Estimates, from a fitted model

For each compound: ML-estimated band gap [eV]; ML-estimated thermal conductivity k [W/(m K)]; ML-estimated low-frequency dielectric constant; ML-estimated enthalpy of formation ΔH_f [eV/atom]
Tl$_2$Hg$_2$PdBr$_8$: 2.2 0.329 15 -0.69
Sn$_{2.82}$Ge$_{0.18}$N$_4$: 1.8 23.5 17 -0.01
PbS$_{0.41}$Se$_{0.59}$ (space group Fm$\bar{3}$m): 0.27 1.43 220 -0.50
Cs$_2$ZnBaF$_6$: 8.3 1.01 10 -3.28
GaSb$_{0.31}$As$_{0.69}$: 0.9 12.1 14 -0.34
TlCu$_{1.46}$Ba$_{0.54}$Se$_2$: 1.1 0.457 24 -0.70
Cs$_2$PtBr$_3$Cl$_3$ (space group Fm$\bar{3}$m): 1.9 0.57 5.5 -1.35
Ba$_4$P$_2$S: 1.3 0.73 25 -1.49
Rb$_3$PbBr$_5$: 3.6 0.432 9 -1.64
LiTiAg$_3$GeSe$_6$: 1.2 0.361 13 -0.59
Na$_3$Cu$_2$Sb$_{0.95}$Bi$_{0.05}$O$_6$: 2.0 3.27 10 -1.53
InAs$_{0.36}$P$_{0.64}$: 1.0 18.0 13 -0.34
ZrTe$_4$Sn: 0.36 1.10 29 -0.65
Cd$_2$P$_{2.4}$N$_{0.6}$Cl: 1.9 1.72 13 -0.43
KSb(NO4)2: 3.8 1.76 6.4 -0.79
Rb$_{0.2}$K$_{0.6}$Fe$_{1.6}$SeS: 0.79 1.86 11 -0.80
Cu$_{0.96}$Ag$_{0.04}$AuSe$_4$: 0.54 1.57 19 -0.11
RbCu2I3: 3.5 0.400 6.1 -0.78
HgS$_5$N$_4$O$_{26}$: 3.2 1.85 6.1 -0.81
CsAlSi$_{0.85}$Ge$_{0.15}$O$_4$: 6.8 1.98 6.4 -3.07
Pb$_{2.3}$Sn$_{0.7}$O$_4$: 2.5 1.44 41 -1.37
BiOBr0.9I0.1: 2.3 0.88 43 -1.16
Pb$_{0.73}$Cd$_{0.27}$I$_2$: 2.6 0.370 16 -0.61
Sn$_2$In$_2$S$_5$: 1.5 0.94 30 -0.60
RbFeH$_4$Br$_3$O$_2$: 3.1 1.03 5.8 -1.16
BaZnS$_2$ (space group Pmc2$_1$): 3.4 1.33 13 -1.72
KCl$_{0.8}$Br$_{0.2}$: 7.8 3.64 4.8 -2.22
Zn5.26GaSn0.74O8: 3.0 8.0 9 -1.88
GePb$_2$Se$_3$: 0.40 0.70 130 -0.43
CuAl$_{0.8}$Cr$_{0.2}$Te$_2$: 1.2 2.40 11 -0.40
As0.8P1.2O3: 4.6 3.20 6.1 -1.88
TmSb$_2$ClO$_4$: 2.5 2.01 19 -2.28